Predictions of a model fitted to DFT for materials that may not exist:

ZrC (zirconium carbide) in P6_3/mmc, No. 194 / ML-PBEsol / electrical resistivity at 300 K 21.7 μΩ cm
Ag5BTe4 in P63/m / ML-r²SCAN+rVV10 / me* 0.175 m_e
C14H13PO in P2_1, No. 4 / ML-r²SCAN+rVV10 / E_form -0.07 eV/atom
melt-quenched amorphous Mg–Hf–O–N (26.8 at.% Mg, 18.6 at.% Hf, 35.5 at.% O and 19.1 at.% N) / ML-r2SCAN (remark: a learned potential made the glass) / dielectric constant κ (static) 16.4
SrS (strontium sulfide) in Fm-3m, No. 225, Na on the Sr site (NaSr), at the defect's most favorable μ limit / ML-r²SCAN+rVV10 with HSE06 band edges (remark: further charges may be stable) / defect formation enthalpy with the Fermi energy at midgap -0.09 eV
amorphous Ge94La6 oxynitride with 16% N / an ML model of a learned potential / mass density 3.79 g/cc
Ti3P in P42/n, (310) surface / ML-r2SCAN / surface energy per unit area 2.21 J m⁻²
Nb3SBr7 in P3m1, No. 156, interstitial H atom (H_i) / ML-DD-RSH-CAM (remark: further charges may be stable) / (0/+1) charge transition level above the VBM 0.88 eV
InSbO3 in P2_1/c, No. 14 / ML-r²SCAN+rVV10 / bulk elastic modulus 52 GPa
Ta-terminated tungsten carbide-type TaN(0001) with a RuAl(110) overlayer / ML-r²SCAN+rVV10 (remark: this method failed a lab check) / work of interfacial separation per unit area 5.55 J m⁻²
Rb2V(PO4)2 in P-1 / ML-r²SCAN+U / bulk elastic modulus 37.2 GPa
In(101)–monolayer ZrSe2 interface / ML-r²SCAN+rVV10 / work of separation without relaxation 0.55 J m⁻²
Fe3Si/GaN(000-1) / ML-r²SCAN with HSE06 band edges (remark: this method failed a lab check) / ΦBn 0.50 eV
TiTl deposited on a-ZrO2, with 7 O/nm² at the interface / ML-r2SCAN (remark: a learned potential made the glass) / ideal work of separation with unrelaxed surfaces 3.49 J m⁻²
(100)-oriented Y3TaN4 surface in C2/c, No. 15 / ML-r2SCAN / r2SCAN Ead(H2O) -0.98 eV
HfSi2N4 in P4_122, No. 91 / ML-r2SCAN / estimated energy band gap 1.31 eV
LaPt2Al4Si in P4/nmm, No. 129 / ML-r2SCAN / bare plasma frequency ωpl 4.51 eV
CaZr2O4 in Cmcm, No. 63, neutral vacancy on the Zr sublattice (VZr), at the Zr-rich extreme / ML-r2SCAN / formation energy 1.19 eV
Co2GeAs in P-4m2 / ML-r2SCAN / bulk elastic modulus 166 GPa
P-4m2 InGaAs2(112) [zincblende (110)] on C2/c LiTa3O8(110) / ML-r²SCAN+rVV10 with HSE06 band edges / Ev(InGaAs2) - Ev(LiTa3O8) 3.99 eV
film of cubic TbMg(110) on hexagonal SrAs(10-10) / ML-r²SCAN+rVV10 with HSE06 band edges (remark: this method failed a lab check; 4f levels left out) / ΦBn -0.18 eV
Ba8Fe2Sb in C2/m, No. 12 / ML-r2SCAN / G 6.1 GPa
melt-quenched amorphous Si–Al–La–P–O (22.5 at.% Si, 5.2 at.% Al, 4.5 at.% La, 2.4 at.% P and 65.5 at.% O) / ML-r2SCAN (remark: a learned potential made the glass) / dielectric constant κ (static) 6.33
PdSn4/InAs(001) / ML-r²SCAN with HSE06 band edges (remark: this method failed a lab check) / ΦBn -0.38 eV
Pm-3m KMgF3(100) on P-3m1 SnSe2(0001) / ML-r²SCAN+rVV10 with HSE06 band edges / Ev(KMgF3) - Ev(SnSe2) -2.56 eV
TlNiVBr6 in Pmm2 / ML-HSE06 / estimated energy band gap 1.93 eV
(110)-oriented Ir2VGe surface in Fm-3m, No. 225 / an ML model of the study of adsorption in HSE06+D4 (starting from r²SCAN's structures) / ΔE_ads(CO) at the HSE06-D4 level -2.05 eV
Al (aluminum) in P6_3/mmc, No. 194, Sr in dilute solid solution / ML-r2SCAN / ΔH_sol (elemental solute reference) 1.43 eV
ordered GdI0.5Cl2.5 in Pm, No. 6 / ML-HSE06 / electronic part of the relative permittivity (εel) 3.61
LuO(IO3) in Pca2_1, No. 29 / ML-r2SCAN / high-frequency dielectric constant ε∞ (r2SCAN) 4.20
a-CuZrAuSi (atomic ratio Cu:Zr:Au:Si = 51:31:12:6) / ML-r2SCAN (remark: a learned potential made the glass) / mass density 8.93 g/cc
amorphous SiO2/HfO2 stack with an oxide layer whose cations are 75% samarium and 25% lutetium / ML-r2SCAN (remark: a learned potential made the glass; this method failed a lab check; the HfO2 is largely crystalline) / threshold voltage shift ΔVth -0.431 V